Estimates from a network trained on simulations for real and hypothetical materials:

Calculations on CaPt3Fe4 (P4/mmm) with ML-r²SCAN yield a longitudinal sound speed of 4.16 km/s.
With ML-r²SCAN, we obtain for cubic ScTc4Sb12 (No. 204) a longitudinal sound speed of 4.61 km/s.
With ML-r²SCAN, we obtain for cubic Nb6MoZn (No. 200) a longitudinal sound speed of 5.63 km/s.
With ML-r²SCAN, we obtain for monoclinic Pt7Sn (No. 4) a longitudinal sound speed of 3.94 km/s.
Calculations on triclinic B16H16CaN6O8 (No. 2) with ML-r2SCAN+rVV10 yield a longitudinal sound speed of 5.11 km/s.
With ML-r²SCAN, we obtain for rhombohedral Pb2NiCr3Se8 (No. 166) a longitudinal sound speed of 3.58 km/s.
With ML-r²SCAN, we obtain for hexagonal Zn3Si24Ir2 (No. 189) a longitudinal sound speed of 6.98 km/s.
Calculations on trigonal BaZrN2 (No. 156) with ML-r²SCAN yield a longitudinal sound speed of 5.60 km/s.
Calculations on ZrGe2Mg (P4/mmm) with ML-r²SCAN yield a longitudinal sound speed of 5.00 km/s.
Calculations on Sr2NiTe3O12 (P-1) with ML-r2SCAN+U yield a longitudinal sound speed of 5.18 km/s.
With ML-r²SCAN, we obtain for Sc2CoIrC4 (Amm2) a longitudinal sound speed of 6.91 km/s.
Calculations on cubic ThNbCu3Te4Se2 (No. 215) with ML-r²SCAN yield a longitudinal sound speed of 3.20 km/s.